# Properties predicted by machine learning for materials that may not exist

Calculations on the GaN/a-Nb0.6Si0.4O2.3 interface with ML-r²SCAN with hybrid band edges (remark: a learned potential made the glass; this method failed a lab check) yield a ΔEc (Nb0.6Si0.4O2.3 relative to GaN) of 1.2 eV. Calculations on single-layer GaSe in contact with NbS2 with ML-r²SCAN+rVV10 yield an unrelaxed W_sep of 0.3 J/m². With ML-r²SCAN+U, we obtain for BaMn2O12P3 (No. 2) an electron effective mass of 3 m₀. Calculations on Ag3Ir2La8Sn3 (No. 42) with ML-r2SCAN yield an estimated bandgap of 0.0 eV. Calculations on Mn2O6UZn (No. 146) with ML-r²SCAN+U yield an estimated bandgap of 1.4 eV. With ML-r²SCAN+rVV10, we obtain for Ni(001) on Ti2N(101) (anti-rutile structure) (remark: this method failed a lab check) a work of separation of 3.9 J/m². With ML-r²SCAN+U, we obtain for Tl2VO3 (Cmc21) an estimated bandgap of 1.1 eV. Calculations on the β-Ga2O3–β-Al1.5In0.5O3 heterointerface grown on β-Sc0.25In1.75O3(010) with an ML model of a dielectric-dependent hybrid + SOC (remark: this method failed a lab check) yield a conduction band discontinuity ΔEc (positive if higher in β-Al1.5In0.5O3) of 0.9 eV.